## La7Co2Si3Ni5 in #8
ML-r²SCAN results
ρ × λ (best axis): 26.5 ×10⁻¹⁶ Ω m²